Surrogate-model predictions

estimated r2SCAN+rVV10 gives PbSe(110) (Fm-3m) with an IrF3(10-14) (R-3c) overlayer a work of separation (WoS) of 1.83 J m⁻².
estimated r2SCAN+rVV10 predicts that Nb(110) (Im-3m) with a Cu2SnTe3(101) (Imm2) overlayer has a work of separation (WoS) of 2.47 J m⁻².
estimated r2SCAN+rVV10 predicts that Pm-3m YAg(111) on Fm-3m CaF2(111) (remark: this method failed a lab check: work of separation) has a work of separation (WoS) of 0.7 J m⁻².
estimated r2SCAN+rVV10 gives Al(111) in contact with Ta3N5(110) (remark: this method failed its lab check) an interfacial cleavage energy of 1.3 J m⁻².
estimated r2SCAN+rVV10 gives Cu2WS4(001) (I-42m) with a LaMg3(100) (Fm-3m) overlayer (remark: this method failed a lab check: work of separation) a work of separation (WoS) of 1.27 J m⁻².
estimated r2SCAN+rVV10 gives YZn(110) (Pm-3m) with a HfGe2(010) (Cmcm) overlayer a work of separation (WoS) of 2.76 J m⁻².
estimated r2SCAN+rVV10 gives CaPtF6(01-12) (R-3) with a HfH2(101) (I4/mmm) overlayer (remark: this method failed a lab check: work of separation) a work of separation (WoS) of 2.93 J m⁻².
estimated r2SCAN+rVV10 gives P-3m1 Co2AlSi2(0001) on P63/m Nb3Se4(10-10) a work of separation (WoS) of 1.51 J m⁻².